Q: What does ML-r2SCAN meta-GGA give for Ra2Pa2O7 (Cmcm)?
A: The hole mass is 2.04 m_e.

Task: estimate the ML-r²SCAN+rVV10 result for Tl2SnSb2O6 (P-3m1).
Answer: hole mass 1.31 m_e